# Estimates from a network trained on simulations for possibly hypothetical materials (not simulated directly)

Compound & Theory & Segregation free energy at grain boundaries (ΔF$_{seg}$) [eV] \\
\hline
Pb dissolved in Ag at 500 K & ML-r²SCAN & -0.3 \\
Tl dissolved in Ru at 600 K & ML-r²SCAN & -1.0 \\
B dissolved in Al at 700 K & ML-r²SCAN & -0.8 \\
Be in Ni at 450 K & ML-r²SCAN & -0.4 \\
As in Cu at 700 K & ML-r²SCAN & -0.6 \\
Te dissolved in Al at 400 K & ML-r²SCAN & -1.1 \\
Mg dissolved in Ti at 700 K & ML-r²SCAN & -0.2 \\
Ca dissolved in Cu at 800 K & ML-r²SCAN & -1.3 \\
Re dissolved in Cu at 450 K & ML-r²SCAN & -0.3 \\
Re in Pt at 600 K & ML-r²SCAN & 0.0 \\
Y dissolved in Ru at 600 K & ML-r²SCAN & -1.1 \\
Tl dissolved in Cu at 700 K & ML-r²SCAN & -0.7 \\
Ba dissolved in Pt at 800 K & ML-r²SCAN & -1.9 \\
O dissolved in Ni at 450 K & ML-r²SCAN & -1.3 \\
Re dissolved in Ni at 550 K & ML-r²SCAN & -0.2 \\
K dissolved in Ir at 550 K & ML-r²SCAN & -2.1 \\
Ta dissolved in Au at 900 K & ML-r²SCAN & -0.1 \\
Ni dissolved in Ti at 400 K & ML-r²SCAN & -0.6 \\
Sn in Ag at 850 K & ML-r²SCAN & -0.1 \\
La dissolved in Mo at 700 K & ML-r²SCAN & -2.1 \\
As dissolved in Ni at 650 K & ML-r²SCAN & -0.6 \\
Cr dissolved in Pd at 550 K & ML-r²SCAN & -0.1 \\
Se dissolved in Al at 900 K & ML-r²SCAN & -0.9 \\
Tl in Ag at 750 K & ML-r²SCAN & -0.2 \\